ML estimates for real and hypothetical materials

Calculations on the Ag_{La} defect in rhombohedral LaGaO3 (lanthanum gallate) (R-3c) (at the chemical potential limit most favorable to the defect) with ML-r2SCAN with HSE06 band edges (remark: further charges may be stable) yield a formation energy with Fermi level in mid gap of 0.63 eV.

Calculations on a (001)-oriented monoclinic RhZn3As3 surface (C2/m) with ML-r2SCAN+rVV10 yield a surface energy of 0.57 J/m2.

With ML-r2SCAN meta-GGA, we obtain for SiO2/HfO2 (amorphous, oxide dipole layer with Al/Ti = 50/50) (remark: a learned potential made the glass; this method failed a lab check; the HfO2 is largely crystalline) a threshold shift of 0.081 V.

With ML-r2SCAN with hybrid band edges, we obtain for a Ba0.7La0.3O1.15/4H-SiC gate stack (remark: a learned potential made the glass; this method failed a lab check) an electron barrier of -0.44 eV.

With ML-r2SCAN+rVV10, we obtain for Fd-3m Si(110) on P2/c InNbO4(010), fit 2 (remark: this method failed a lab check) a work of separation of 1.93 J/m².

Calculations on a (010)-oriented orthorhombic TiTaLa3 surface (Cmcm) with ML-r2SCAN meta-GGA yield a work function of 2.75 eV.

With ML-r2SCAN meta-GGA, we obtain for orthorhombic Pd3Pt (C2221) a plasma frequency of 5.38 eV.

Calculations on the V_{Co}^0 defect in monoclinic Zr2CoP (P21/m) (in the cobalt-rich limit) with ML-r2SCAN meta-GGA yield a formation energy of 1.10 eV.

With ML-r2SCAN+rVV10, we obtain for monoclinic CuVO2(OH)2 (C2/c) a bulk modulus of 64 GPa.

With ML-r2SCAN meta-GGA, we obtain for a-SiAlSrOxNy (Si:Al:Sr = 46:34:20, O:N = 61:39) (remark: a learned potential made the glass) a formation energy of -2.32 eV/atom.

Calculations on a (130)-oriented post-perovskite calcium tin oxide surface (from the bulk band edges) with ML-r2SCAN meta-GGA yield an ionization energy of 5.32 eV.

With ML-r2SCAN+rVV10, we obtain for orthorhombic LaBr3 (lanthanum(III) bromide) (Cmcm) (remark: without LO-TO splitting) a highest zone-center phonon frequency of 169 cm-1.

With ML-r2SCAN+U, we obtain for Mo and Pd on each other's sites in Pd2MoO6 (P42/mnm) (charge: 0) an energy to exchange two nearby atoms of 0.06 eV.

Calculations on rhombohedral Sr24V15O60(AsO4) (R3m) with ML-HSE06 hybrid DFT yield an electronic permittivity of 3.15.

With ML-r2SCAN+rVV10, we obtain for amorphous In68Zn21Sn11 oxide (remark: a learned potential made the glass) a Young's modulus of 109 GPa.

With ML-r2SCAN with HSE06 band edges, we obtain for Se on In's site in AgInSe2 (I-42d) (in the growth that favours it most) (remark: further charges may be stable) a formation energy with Fermi level in mid gap of 1.56 eV.